Compound	Space group	Theory	Stiffness coefficient c66 [GPa]
Ca2VCoB2	#115	ML-r²SCAN+rVV10	75
Ba2PtSi2	#12	ML-r2SCAN	18
NdTh2Pd2Si4	#12	ML-r2SCAN	62
ordered AgTe0.5S1.5	#9	ML-r2SCAN	14